Formula & Symmetry & Case & Theory & Remark & Result \\
\hline
amorphous SiO$_{2}$/HfO$_{2}$ interface with 3.6×10¹⁴ polonium atoms per cm² added as an oxide layer & - & - & ML-r²SCAN & a learned potential made the glass; this method failed a lab check; the HfO2 is largely crystalline & V$_{t}$ shift -0.84 V \\
cubic Na$_{4}$Pt$_{23}$ & Pm-3n & - & ML-r2SCAN, quasi-harmonic to first order & - & average linear CTE at 300 K (r2SCAN) 10 ×10⁻⁶ K⁻¹ \\
W & - & isolated Sn solute atom & ML-r²SCAN & - & heat of solution with respect to the pure elemental solute 1.8 eV \\
monoclinic WSiO$_{5}$ & Cc & O$_\text{i}$, growth conditions giving the lowest defect formation energy & ML-r2SCAN with HSE06 band edges & further charges may be stable & formation energy ΔE$_{f}$ with the Fermi level at the center of the bandgap 2.9 eV \\